Estimates for ideal, clean interfaces

{"compound": "Cu3Sn(100) on an Al2TiO5(010) substrate", "method": "ML-estimated r2SCAN+rVV10", "remark": "this method failed a lab check: work of separation", "interfacial work of separation [J m-2]": 0.64}